Rough figures, taken from calculations and perturbed at random

| Compound | Case | Theory | Binding energy (positive if they attract) (Al_Ge(-1) + Al_Ge(0) → Al_Ge–Al_Ge(-1)) [eV] |
|---|---|---|---|
| rutile GeO₂ | Al–Al defect pair (Al(Ge)–Al(Ge)) | approximate DFT-HSE06 | 0.29 |